{"formula": "BaF8Ga2", "sg": "P21/c", "xc": "ML-r²SCAN", "birefringence δ": 0.016}
{"formula": "LiTlThSe3", "sg": "Cmcm", "xc": "ML-r2SCAN+rVV10 shifted to the HSE06 gap", "direct optical absorption onset E_onset at 1 μm⁻¹ [eV]": 3.07}